Machine-learning estimates, not calculations

The La_Ga-Zn_Ga complex in β-Ga2O3 (C2/m) was studied in surrogate HSE06, where its complex binding energy, La_Ga(0) + Zn_Ga(+1) → La_Ga–Zn_Ga(+1) equals 0.35 eV.